Estimates, from a fitted model

For each compound: ML-estimated forbidden gap [electron volts]; ML-estimated polycrystalline bulk modulus [GPa]; ML-estimated thermal conductivity [W/(m K)]; ML-estimated Debye temperature [K]
Ba2P2S5 is 3.16 28.7 1.21 223
HoHTe is 1.83 74 3.29 282
Sr2CdSeO6 is 3.76 123 2.06 382
Zn2Ca2Ge3H4O12 is 4.71 71 2.16 391
bismuth aluminum tin selenide Bi3AlSn2Se8 is 0.67 40.5 0.57 182
cesium rubidium tin iodide Cs0.83Rb0.17SnI3 is 1.32 13.8 0.320 116
Hg3Sb3S2Cl11 is 3.27 18.2 0.445 138
calcium europium zinc arsenide Ca0.5Eu0.5Zn2As2 is 0.95 57 2.21 272
Tl2Se3 (C2/c) is 1.08 22.8 0.56 125
Be0.6Zn0.4O is 5.90 179 17.5 726
Al1.92Co0.08O3 is 5.40 236 14.1 947
Ga2Cu3Ge3O12 (Ia-3d) is 2.99 155 4.89 532
barium pyroborate is 5.51 61 2.68 274
Ti3Cd2In3Se8 is 0.68 41.0 0.84 194
ScNaTe2O6 is 4.21 42.5 1.54 306
Ge0.6Sn0.4S2 is 3.06 19.6 2.59 222
cesium thallium bismuth telluride Cs1.35Tl7.65BiTe6 is 0.44 22.8 0.338 111
Cs7Se2Cl15 is 3.04 12.4 0.410 136
cesium cerium copper sulfide CsCe2CuS4 is 1.80 43.3 1.00 229
Mn2TeSe0.96As0.04 is 2.27 41.5 2.12 186
LiScO0.4S1.6 is 3.05 69 3.21 450
lithium sodium chloride Li0.5Na0.5Cl is 8.52 28.0 3.14 346
Mg0.95Co0.05O2H2 is 4.82 42.7 10.1 575
O2.71Ge1.29C0.86 is 4.40 24.6 4.82 298
yttrium molybdenum nitride YMoN3 is 1.75 95 7.7 421
CeErCuSe3 is 1.44 58 1.08 232
Nd3AsO7 is 4.61 130 1.69 416
aluminum cesium silicide Al4Cs4Si19 is 1.23 62 8.7 381
GaAsGeSe is 1.19 37.5 8.4 234
CeAs2BiO8 (I41/amd) is 2.92 107 2.67 365
In8S2.57Te12.43 is 1.08 25.1 0.63 164
Zn1.1Ga0.45Al1.35Ge0.1O4 is 5.67 191 6.7 640